Estimated by a model fitted to DFT

| formula | functional | remark | W<sub>sep</sub> [J m⁻²] |
|---|---|---|---|
| P63/mmc MgMoN2(10-12) on Fm-3m AgBr(100) | estimated r2SCAN+rVV10 | - | 0.75 |
| Li(110) in contact with tetragonal zirconia-structured HfO<sub>2</sub>(101) | estimated r2SCAN+rVV10 | this method failed a lab check: a work of adhesion's change between two substrates | 1.36 |
| cubic TbHg(111) grown on cubic K<sub>2</sub>O(111) | estimated r2SCAN+rVV10 | this method failed a lab check: work of separation | 1.2 |
| Al(001) in contact with TiAl-terminated Ti<sub>3</sub>AlC(001) | estimated r2SCAN+rVV10 | this method has passed no lab check, and failed one on pairs that react | 2.49 |
| trigonal BaMg<sub>2</sub>As<sub>2</sub>(10-11) grown on orthorhombic BaGeO<sub>3</sub>(001) | estimated r2SCAN+rVV10 | - | 0.6 |
| P63/mmc Pt2B(10-10) on C2/m TaSb2(20-1) | estimated r2SCAN+rVV10 | - | 1.95 |
| tetragonal Ti<sub>5</sub>Te<sub>4</sub>(110) grown on orthorhombic Rb<sub>2</sub>PtS<sub>2</sub>(001) | estimated r2SCAN+rVV10 | this method failed a lab check: work of separation | 0.36 |
| tetragonal MnGa(001) grown on α2-Ti<sub>3</sub>Al(0001) | estimated r2SCAN+rVV10 | - | 3.96 |
| orthorhombic ZrGe<sub>2</sub>(010) grown on rhombohedral Bi<sub>2</sub>Te<sub>3</sub>(0001) | estimated r2SCAN+rVV10 | this method failed a lab check: work of separation | 1.14 |
| tetragonal Ti<sub>4</sub>O<sub>5</sub>(100) grown on body-centered tetragonal In(001) | estimated r2SCAN+rVV10 | - | 1.48 |
| tetragonal MoSi<sub>2</sub>(110) grown on rhombohedral Bi<sub>4</sub>Te<sub>3</sub>(10-14) | estimated r2SCAN+rVV10 | this method failed a lab check: work of separation | 1.4 |
| hexagonal LaSeF(0001) grown on wurtz-stannite Cu<sub>2</sub>HgSiS<sub>4</sub>(010) | estimated r2SCAN+rVV10 | - | 0.42 |